Crystal, Symmetry, Case, Method, Formation energy of a pair of neighbouring anti-site defects [eV]
MgGeF6, No. 148, "Mg_Ge + Ge_Mg antisite pair, charge: 0", ML-r2SCAN+U, 2.52
Pt6Sn5B2, No. 189, "B_Pt + Pt_B antisite pair, charge: 0", ML-r2SCAN meta-GGA, 2.55
YSc3Cd3In, P4/mnc, "In and Y on each other's sites, charge: 0", ML-r2SCAN meta-GGA, 1.28
NbNd₃O₇, C222₁, "Nd–Nb exchange defect, charge: 0", ML-r2SCAN meta-GGA, 2.01
Mo5Ge2, No. 72, "Ge_Mo + Mo_Ge antisite pair, charge: 0", ML-r2SCAN meta-GGA, 2.30
La2Si5Sn6Pd3Au2, Ibam, "Si and Pd on each other's sites, charge: 0", ML-r2SCAN meta-GGA, 0.80
Zn2TiO4, No. 64, "Ti_Zn + Zn_Ti antisite pair, charge: 0", ML-r2SCAN meta-GGA, 0.45
Fe2ReGa, No. 139, "Re_Ga + Ga_Re antisite pair, charge: 0", ML-r2SCAN meta-GGA, 1.02
Sr2NbN3, No. 15, "Sr_Nb + Nb_Sr antisite pair, charge: 0", ML-r2SCAN meta-GGA, 3.79
Ba4CaZr5O15, I-42m, "Zr and Ba on each other's sites, charge: 0", ML-r2SCAN meta-GGA, 3.66
InSb, No. 216, "Sb_In + In_Sb antisite pair, charge: 0", ML-r2SCAN+rVV10, 2.17
YbPtAs, No. 187, "Pt_Yb + Yb_Pt antisite pair, charge: 0", ML-r2SCAN meta-GGA, 4.58
BaSiO3, No. 15, "Ba_Si + Si_Ba antisite pair, charge: 0", ML-r2SCAN meta-GGA, 6.08
Au6Si5, No. 11, "Au_Si + Si_Au antisite pair, charge: 0", ML-r2SCAN meta-GGA, 0.89
SrTe3O8, No. 15, "Sr_Te + Te_Sr antisite pair, charge: 0", ML-r2SCAN meta-GGA, 2.20
SrBiSe2F, No. 129, "Bi_Sr + Sr_Bi antisite pair, charge: 0", ML-r2SCAN+rVV10, 1.23
ThCo2B2, No. 10, "Th_B + B_Th antisite pair, charge: 0", ML-r2SCAN meta-GGA, 6.17
Ti4Th3N, No. 166, "Th_N + N_Th antisite pair, charge: 0", ML-r2SCAN meta-GGA, 3.68
MnCu, No. 15, "Cu_Mn + Mn_Cu antisite pair, charge: 0", ML-r2SCAN meta-GGA, 0.07
ThHf7C8, No. 225, "Th_C + C_Th antisite pair, charge: 0", ML-r2SCAN meta-GGA, 10.35
IrNi4, No. 87, "Ni_Ir + Ir_Ni antisite pair, charge: 0", ML-r2SCAN meta-GGA, -0.05
GeAs2, Pc, "As and Ge on each other's sites, charge: 0", ML-r2SCAN+rVV10, 0.49
Ta8Te7PbC4, P-3m1, "Ta and Te on each other's sites, charge: 0", ML-r2SCAN meta-GGA, 5.37
CoNiAs, No. 129, "As_Ni + Ni_As antisite pair, charge: 0", ML-r2SCAN meta-GGA, 3.00
SrHgS2, No. 26, "Sr_Hg + Hg_Sr antisite pair, charge: 0", ML-r2SCAN meta-GGA, 1.38
LaNiB, Pnma, "Ni and B on each other's sites, charge: 0", ML-r2SCAN meta-GGA, 1.19
YCo2GeP, No. 107, "P_Co + Co_P antisite pair, charge: 0", ML-r2SCAN meta-GGA, 2.99
Ca2Ni2Pt, No. 15, "Pt_Ni + Ni_Pt antisite pair, charge: 0", ML-r2SCAN meta-GGA, 0.48
Gd7ScO12, No. 15, "Sc_Gd + Gd_Sc antisite pair, charge: 0", ML-r2SCAN meta-GGA, 0.02
Nb5GaTl2, No. 140, "Ga_Tl + Tl_Ga antisite pair, charge: 0", ML-r2SCAN meta-GGA, 0.28
ScAl4C4, P-3m1, "Sc and Al on each other's sites, charge: 0", ML-r2SCAN meta-GGA, 1.17
Sr3Si2B6O16, P-1, "B and Si on each other's sites, charge: 0", ML-r2SCAN meta-GGA, 0.85